Estimated by a model fitted to DFT

| formula | space group | system | functional | remark | result |
|---|---|---|---|---|---|
| alpha-aluminum oxide | - | complex formed by substitutional As on the Al site and substitutional C on the O site | ML-predicted HSE06 hybrid DFT | - | association energy (As_{Al}^0 + C_{O}^-2 ⇌ (As_{Al}-C_{O})^-2, isolated defects minus complex) 2.06 eV |
| β-Ga2O3 | C2/m | F on O's site next to Sr on Ga's site | ML-estimated HSE06 hybrid DFT | shallow levels aren't counted | E(+1/0) - E_VBM 0.57 eV |
| cubic scandia | Ia-3 | complex formed by substitutional Cl on the O site and substitutional Cu on the Sc site | estimated HSE06 hybrid DFT | - | association energy (Cl_{O}^+3 + Cu_{Sc}^+1 ⇌ (Cl_{O}-Cu_{Sc})^+4, isolated defects minus complex) 1.25 eV |
| HfZrO4 | Pc | Cd on Zr's site next to interstitial Cu, an ordered alloy | ML-HSE06 hybrid DFT | - | association energy (Cd_{Zr}^-2 + Cu_{i}^-1 ⇌ (Cd_{Zr}-Cu_{i})^-3, isolated defects minus complex) 0.31 eV |
| α-quartz germania | - | complex formed by substitutional S on the O site and substitutional Si on the Ge site | estimated HSE06 hybrid DFT | - | association energy (S_{O}^+2 + Si_{Ge}^0 + h⁺ ⇌ (S_{O}-Si_{Ge})^+3, isolated defects minus complex) -0.1 eV |
| hexagonal lanthana | P-3m1 | complex formed by substitutional Li on the La site and substitutional Te on the O site | estimated HSE06 hybrid DFT | shallow levels aren't counted | E(+2/0) - E_VBM 1.91 eV |
| 4H-silicon carbide | P6_3mc | complex formed by substitutional Mg on the Si site and substitutional N on the Si site | ML-estimated HSE06 hybrid DFT | shallow levels aren't counted | E_CBM - E(−1/−2) 0.18 eV |
| periclase (magnesia) | - | complex formed by substitutional B on the Mg site and substitutional Cu on the Mg site | ML-estimated HSE06 hybrid DFT | shallow levels aren't counted | acceptor ionization energy (0/−1) 6.03 eV |